Neural-network predictions for known or invented materials (not first-principles results).

Calculations on Pd₂VGe₂ (Cm, No. 8) with ML-r2SCAN yield a bulk resistivity times mean free path along the axis where the product is largest of 42.7 ×10⁻¹⁶ Ω m². Calculations on Ga₅Rh₄Co (P4/mmm, No. 123) with ML-r2SCAN yield a bulk resistivity times mean free path along the axis where the product is largest of 23.9 ×10⁻¹⁶ Ω m². Calculations on Li6Zr3Sc4Ti3 (Immm) with ML-r2SCAN yield a bulk resistivity times mean free path along the axis where the product is largest of 65 ×10⁻¹⁶ Ω m². Calculations on Ir₃Cu₂Rh (C2/m, No. 12) with ML-r2SCAN yield a bulk resistivity times mean free path along the axis where the product is largest of 13.3 ×10⁻¹⁶ Ω m². With ML-r2SCAN, we obtain for Au₆Rh₃Ru₃CuSr₃O₆ (I4̄m2, No. 119) a bulk resistivity times mean free path along the axis where the product is largest of 138 ×10⁻¹⁶ Ω m². Calculations on Ga13Ni2Pd2Pt15 (Amm2) with ML-r2SCAN yield a bulk resistivity times mean free path along the axis where the product is largest of 31.4 ×10⁻¹⁶ Ω m². Calculations on V₂Pt₃Ag (P3̄m1, No. 164) with ML-r2SCAN yield a bulk resistivity times mean free path along the axis where the product is largest of 33.2 ×10⁻¹⁶ Ω m². Calculations on Ti6Co7Ga16 (I4/mmm) with ML-r2SCAN yield a bulk resistivity times mean free path along the axis where the product is largest of 38.2 ×10⁻¹⁶ Ω m².